Estimates, from a fitted model

For each compound: ML-estimated refractive index; ML-estimated band gap [eV]; ML-estimated enthalpy of formation from the elements [eV/atom]
O6PrTaV = 2.2 2.29 -3.17
Ag2F6Si = 1.5 5.12 -2.43
Eu2S3 = 2.8 1.69 -2.18
C8Cs9Cu6F5O24 = 1.6 2.90 -1.79
AgKO4W = 1.8 3.50 -1.83
Ge2O8SeTi = 2.0 3.62 -1.89
MgNa6O16Se4 = 1.6 4.87 -1.61
K11ZnGa4F25 = 1.4 8.15 -3.04
cubic GdInP2 (F-43m) = 3.4 1.22 -0.92
Ga4Nd2O9 = 2.0 4.36 -2.80
Cl2EuO2Te2 = 2.3 1.74 -1.80
Sr3Al4H14O16 = 1.6 6.40 -2.09
P63/mmc TeSe2 = 4.2 1.09 -0.02
MgReSSeTe = 3.5 0.61 -0.71
O2SmTl = 2.4 2.70 -2.53
NH4Co0.4Mn0.6F3 = 1.5 4.32 -1.52